| Crystal | Symmetry | Case | Theory | Remark | Result |
|---|---|---|---|---|---|
| K0.5Ag0.5NbO3/KTa0.5Nb0.5O3 on SrTiO3(001) | - | - | an ML model of a dielectric-dependent hybrid with spin–orbit coupling | this method failed a lab check | VBO (first layer − the second layer) 0.62 eV |
| Sc3Ga10Si2N15 | P312 | - | ML-DFT-r2SCAN | - | optical dielectric constant 6.06 |
| a-Hf0.6Ca0.4O1.6/InGaP2 interface | - | - | ML-r2SCAN with hybrid band edges | a learned potential made the glass; this method failed a lab check | conduction-band offset ΔEc (insulator relative to the semiconductor) 2.04 eV |
| junction between In0.125Ga0.875As0.8125P0.1875 and AlAs on GaAs(001) | - | - | ML-HSE06 with spin–orbit coupling | this method failed a lab check | VBO (first layer − the second layer) 0.54 eV |
| PtTe contact to monolayer PdS2 | - | - | ML-r2SCAN+rVV10 | - | work of separation without relaxation 0.32 J/m² |
| HgBe4Te4Se | Imm2, #44 | missing Se atom, at the defect's most favorable μ limit | ML-r2SCAN+rVV10 with HSE06 band edges | further charges may be stable | defect formation energy with EF halfway between the VBM and CBM 1.42 eV |
| P4/mmm FePt(100) on Pm-3n Nb3Sn(100), fit 2 | - | - | ML-r2SCAN+rVV10 | this method failed a lab check | ideal work of separation 4.66 J/m² |
| amorphous Al65Ta21Si14 oxide | - | - | an ML model of a learned potential | - | ρ 4.08 g/cm3 |
| bilayer Fe2HfSe4 | - | - | ML-r2SCAN+rVV10 | this method failed a lab check | W_sep 0.327 J/m² |
| CrSn2O4(PO4)2 | P31c, #159 | - | ML-DFT-HSE06 | - | optical dielectric constant 2.98 |
| ZnV2O6 | Ccce, #68 | - | ML-r2SCAN+rVV10 | - | predicted electronic band gap 2.35 eV |
| WGe2 on CdS(000-1) | - | - | ML-r2SCAN with HSE06 band edges | this method failed a lab check | electron barrier height 0.37 eV |
| BeMgGe2As4 | I-42m, #121 | for T = 300 K | ML-DFT-r2SCAN | - | κ_lat without phonon-isotope scattering 25.9 W/(m K) |
| TcGe14C7Se2 | P-1, #2 | - | ML-DFT-r2SCAN | - | shear modulus μ 57 GPa |
| non-crystalline Si0.63B0.18Ti0.14Zr0.05O1.91 | - | - | ML-r2SCAN with HSE06's shift | a learned potential made the glass; this method failed a lab check | predicted optical band gap Eg from the Tauc plot 4.98 eV |
| Ba2MgWO6 | Fm-3m | La on Ba's site | ML-DFT-HSE06 | further charges may be stable | transition level ε(+/0) measured from the VBM 3.78 eV |